Estimates for ideal, clean interfaces

## V(110) on SiC(110) (zinc blende structure)
ML-predicted r2SCAN+rVV10 results
remark: this method failed its lab check
interfacial cleavage energy: 4.5 J/m^2

## rhombohedral Al₄C₃(0001) on top of rock-salt LiI(110)
ML-predicted r2SCAN+rVV10 results
work of separation (WoS): 0.3 J/m^2

## rutile IrO₂(110) on top of body-centered tetragonal In(001)
ML-predicted r2SCAN+rVV10 results
work of separation (WoS): 2.5 J/m^2

## C2/m Pt3Si(10-1) on Pm-3m LaPb3(110)
ML-predicted r2SCAN+rVV10 results
work of separation (WoS): 2.6 J/m^2

## Amm2 BaTiO3(100) on Pnma SrHfO3(101)
ML-predicted r2SCAN+rVV10 results
work of separation (WoS): 3.1 J/m^2

## cubic TiW(110) [bcc (110)] on top of hexagonal Pd₂Si(101̄0)
ML-predicted r2SCAN+rVV10 results
work of separation (WoS): 4.3 J/m^2

## P63mc MoN(10-10) on Pbca ZnSb(100)
ML-predicted r2SCAN+rVV10 results
remark: this method failed a lab check: work of separation
work of separation (WoS): 1.5 J/m^2

## hexagonal SrAgP(101̄4) on top of SnSe(100) [Pnma]
ML-predicted r2SCAN+rVV10 results
work of separation (WoS): 0.7 J/m^2

## fcc Au(111) on top of half-Heusler TaRuSb(100)
ML-predicted r2SCAN+rVV10 results
remark: this method failed a lab check: work of separation
work of separation (WoS): 2.5 J/m^2

## hexagonal TiB₂(101̄2) on top of orthorhombic PbZrO₃(001)
ML-predicted r2SCAN+rVV10 results
remark: this method failed a lab check: work of separation
work of separation (WoS): 2.6 J/m^2

## hexagonal Cd(101̄0) on top of cubic CoGa(110)
ML-predicted r2SCAN+rVV10 results
work of separation (WoS): 1.9 J/m^2

## marcasite-type NiSb₂(010) on top of bcc K(100)
ML-predicted r2SCAN+rVV10 results
work of separation (WoS): 1.2 J/m^2

## hexagonal Nb₂AlC(0001) on top of rhombohedral RbYS₂(0001)
ML-predicted r2SCAN+rVV10 results
remark: this method failed a lab check: work of separation
work of separation (WoS): 0.4 J/m^2

## La(111) on MgF2(101) (rutile structure)
ML-predicted r2SCAN+rVV10 results
remark: this method failed a lab check: a work of adhesion's change between two substrates
interfacial cleavage energy: 0.7 J/m^2

## rhombohedral PdCoO₂(011̄2) on top of rhombohedral CuGaO₂(011̄2)
ML-predicted r2SCAN+rVV10 results
remark: this method failed a lab check: work of separation
work of separation (WoS): 1 J/m^2

## rutile IrO₂(100) on top of tetragonal ZnGeAs₂(110)
ML-predicted r2SCAN+rVV10 results
remark: this method failed a lab check: work of separation
work of separation (WoS): 1.9 J/m^2